GaAsP (12.5% P)/InP heterojunction (substrate: In0.5625Ga0.4375As(110)) / ML-HSE06 with spin–orbit coupling (remark: this method failed a lab check) / hole barrier from the first layer into the second 0.54 eV
Bi8AlAs4O20 (space group I23, no. 197) / ML-r2SCAN+rVV10 / energy of formation -1.46 eV/atom
olivine-type Ca2SiSe4, point defect P_Si, in the growth environment that most promotes this defect / ML-r2SCAN+rVV10 with HSE06 band edges (remark: further charges may be stable) / formation energy with Fermi level in mid gap 1.19 eV
C9H11As3N6Pt (space group P2_1/m, no. 11) / ML-r2SCAN+rVV10 / hole mass 1.93 m_e
VTa (space group Fd-3m), (210) surface / ML-DFT-r2SCAN / work function 4.01 eV
InRh5Mg6 (space group Immm, no. 71) / ML-DFT-r2SCAN / shear modulus 57 GPa
AlIn3Ga3Ge2 (space group P-62m) / ML-DFT-r2SCAN / energy of formation 0.14 eV/atom
Ca3BiN(100) [Pm-3m]/SrO2(001) [I4/mmm] interface / ML-r2SCAN+rVV10 with HSE06 band edges / valence offset (film less substrate) 3.79 eV
RbK4CuAs2 (space group P63/mmc), Ca on Rb's site / ML-r2SCAN+rVV10 with HSE06 band edges (remark: further charges may be stable) / transition level above valence band (0/-1) 1.36 eV
Ga2PdSc (space group Pnma, no. 62) / ML-DFT-r2SCAN / plasma frequency 2.92 eV
Tl3Na2P5H5Cl5O15 (space group P-1, no. 2) / ML-DFT-r2SCAN / bulk modulus 16.4 GPa
FeHf2Ho2NdGe4 (space group I-4m2, no. 119), (100) slab / ML-DFT-r2SCAN / work function 3.79 eV
Sn2AgCa (space group P4/nmm, no. 129), (102) slab / ML-RPBE / adsorption energy of CH3 by RPBE 0.89 eV
MnCaNa2Cl6 (space group R3, no. 146) / ML-r2SCAN+U+rVV10 / mean electron mass 15.7 m_e
Ru7Ca2 (space group R-3m, no. 166), Ca_Ru–Ru_Ca double antisite, charge: 0 / ML-DFT-r2SCAN / energy to exchange two nearby atoms 2.17 eV
MoNi2O6 (space group P4_2/mnm, no. 136) / ML-DFT-HSE06 / predicted band gap 0.11 eV
a-Lu0.38La0.32Ge0.3O1.65 / ML-r2SCAN+rVV10 (remark: a learned potential made the glass) / formation energy -3.14 eV/atom
HfCaN2 (space group P2_1/c, no. 14), (11-2) slab, from the bulk band edges / ML-DFT-r2SCAN / ionization energy 3.65 eV
TlNpMgK3F12 (space group P2_12_12_1, no. 19) / ML-DFT-r2SCAN / predicted band gap 1.56 eV
In0.1875Al0.3125Ga0.5As0.375P0.625/In0.875Al0.0625Ga0.0625P on GaAs(001) / ML-HSE06 with spin–orbit coupling (remark: this method failed a lab check) / electron barrier from the first layer into the second -0.34 eV
Hf2RbO2N (space group P6_3/mmc, no. 194), (0001) slab / ML-DFT-r2SCAN / work function 2.54 eV
Sr3Ge6Ce2Bi3Sb4 (space group P31m, no. 157) / ML-r2SCAN+rVV10 / energy of formation -0.59 eV/atom
HAlO2 (space group Pna2_1, no. 33) / ML-DFT-r2SCAN / electronic permittivity 2.53
titanium cobalt antimonide (space group F-43m, no. 216), point defect As_Sb, in the growth environment that most promotes this defect / ML-r2SCAN with HSE06 band edges (remark: further charges may be stable) / formation energy with Fermi level in mid gap 0.11 eV